Estimates for ideal, clean interfaces

Zr(10-11) on WSi2(001) by surrogate r2SCAN+rVV10 → work of separation W_sep 4.28 J/m2
Pb(001) on Al2O3(0001) (corundum structure) by surrogate r2SCAN+rVV10 (remark: this method failed a lab check: a work of adhesion's change between two substrates) → work of separation W_sep 0.55 J/m2
P4132 Ta3Al2C(110) on R3m BaTiO3(11-20) by surrogate r2SCAN+rVV10 (remark: this method failed a lab check: work of separation) → work of separation W_sep 2.3 J/m2
MgH2(100) on CuPN2(101) by surrogate r2SCAN+rVV10 → work of separation W_sep 1.67 J/m2
P4/nmm LaOF(100) on Pna21 ZnCl2(110) by surrogate r2SCAN+rVV10 → work of separation W_sep 0.38 J/m2
HfN(100) on LiGa(100) by surrogate r2SCAN+rVV10 → work of separation W_sep 1.99 J/m2
Fm-3m ErSb(100) on F-43m GaN(100) by surrogate r2SCAN+rVV10 (remark: this method failed a lab check: work of separation) → work of separation W_sep 2.67 J/m2
Mo3Ge(100) on Cs2P3(001) by surrogate r2SCAN+rVV10 (remark: this method failed a lab check: work of separation) → work of separation W_sep 0.52 J/m2